Predictions of a model fitted to DFT (not first-principles results):

## La3ScSe6 (Cmc21), neutral Se vacancy
ML-r2SCAN+rVV10 results
ΔM_tot per vacancy: 0.010 μB

## Ba4Sb2S (Pnma), neutral S vacancy
ML-r2SCAN+rVV10 results
ΔM_tot per vacancy: 0.004 μB

## LuScIr2 intermetallic (P4/mmm), neutral iridium vacancy
ML-r²SCAN results
ΔM_tot per vacancy: 0.001 μB

## AgAl3Sb2Te2 (P-4m2), neutral tellurium vacancy
ML-r2SCAN+rVV10 results
ΔM_tot per vacancy: 0.005 μB

## Ti6CuGa5 (Cmmm), neutral Ti vacancy
ML-r²SCAN results
ΔM_tot per vacancy: 1.390 μB

## Be3Ga3Te4Se2 (C2), neutral Be vacancy
ML-r2SCAN+rVV10 results
ΔM_tot per vacancy: -0.001 μB

## Ba4NaAsS3 (P63/mmc), neutral As vacancy
ML-r²SCAN results
ΔM_tot per vacancy: 0.569 μB

## ZnAlCrS4 (zinc aluminum chromium sulfide) (P3m1), neutral sulfur vacancy
ML-r2SCAN+rVV10 results
ΔM_tot per vacancy: 0.159 μB

## PrAgSe2 (praseodymium silver selenide) (P2_1/c), neutral silver vacancy
ML-r²SCAN results
remark: 4f moments left out
ΔM_tot per vacancy: -0.003 μB

## Ni5PdAl2 intermetallic (P4/mmm), neutral aluminum vacancy
ML-r²SCAN results
ΔM_tot per vacancy: 1.769 μB

## Ti2MnS6 (titanium manganese sulfide) (P-31m), neutral sulfur vacancy
ML-r²SCAN results
ΔM_tot per vacancy: 1.359 μB

## Ni4Ga2N (nickel gallium nitride) (I4_1/amd), neutral nitrogen vacancy
ML-r²SCAN results
ΔM_tot per vacancy: 0.001 μB